Estimated by a model fitted to DFT

P63mc ZnS(0001)A [4H polytype] on Fm-3m PbTe(111)
functional: estimated r²SCAN+rVV10
separation work: 0.37 J/m2

Na2Se(110)/TiNiSn(110) junction
functional: estimated r²SCAN+rVV10
separation work: 1.09 J/m2

Cu3Sn(100)/BeSe(110) junction
functional: estimated r²SCAN+rVV10
remark: this method failed a lab check: work of separation
separation work: 0.48 J/m2

TaN(10-10) (P-62m)/MgCN2(11-20) junction
functional: estimated r²SCAN+rVV10
remark: this method failed a lab check: work of separation
separation work: 2.47 J/m2

Nb5N6(10-12)/CaF2(111) junction
functional: estimated r²SCAN+rVV10
remark: this method failed a lab check: work of separation
separation work: 0.93 J/m2

TiB2(10-12)/LaSF(101) junction
functional: estimated r²SCAN+rVV10
remark: this method failed a lab check: work of separation
separation work: 1.55 J/m2

TaB2(10-11)/SrMg2Sb2(0001) junction
functional: estimated r²SCAN+rVV10
remark: this method failed a lab check: work of separation
separation work: 1.28 J/m2

LaPb3(110)/TiB2(10-11) junction
functional: estimated r²SCAN+rVV10
separation work: 1.84 J/m2

I4/m Ba2CaWO6(110) on P63/mmc Na3P(0001)
functional: estimated r²SCAN+rVV10
separation work: 1.02 J/m2

P213 PdGa(110) on P-3m1 HfSe2(0001)
functional: estimated r²SCAN+rVV10
remark: this method failed a lab check: work of separation
separation work: 0.69 J/m2

Hf2S(10-12)/RbTmO2(10-11) junction
functional: estimated r²SCAN+rVV10
remark: this method failed a lab check: work of separation
separation work: 1.76 J/m2

R-3 MgTiO3(01-12) on R-3m MgCN2(01-12)
functional: estimated r²SCAN+rVV10
separation work: 1.01 J/m2

Y2C(10-14)/Bi(01-12) junction
functional: estimated r²SCAN+rVV10
separation work: 1.52 J/m2

Ru2Si(001)/ThTe(110) junction
functional: estimated r²SCAN+rVV10
separation work: 3.54 J/m2

WSi2(001)/Ti2InN(0001) junction
functional: estimated r²SCAN+rVV10
separation work: 4.78 J/m2

WB(001)/LaPt2(100) junction
functional: estimated r²SCAN+rVV10
separation work: 3.13 J/m2

P2/c ScTaO4(110) on P3121 GeO2(10-10)
functional: estimated r²SCAN+rVV10
separation work: 1.79 J/m2

V3Sn(100)/ZrN(100) junction
functional: estimated r²SCAN+rVV10
separation work: 3.04 J/m2

Fm-3m Li2Se(110) on Immm RbO(011)
functional: estimated r²SCAN+rVV10
separation work: 0.25 J/m2

La2GeI2(0001)/PtS(110) junction
functional: estimated r²SCAN+rVV10
separation work: 0.28 J/m2

cubic CdSe(110)/OsAs2(010) junction
functional: estimated r²SCAN+rVV10
separation work: 0.65 J/m2

Nb3Te4(10-10)/CaO(100) junction
functional: estimated r²SCAN+rVV10
remark: this method failed a lab check: work of separation
separation work: 0.91 J/m2

Li(110)/Cu2CdSiSe4(010) junction
functional: estimated r²SCAN+rVV10
remark: this method failed a lab check: work of separation
separation work: 0.92 J/m2

LaZn(110)/Mo(110) junction
functional: estimated r²SCAN+rVV10
separation work: 3.12 J/m2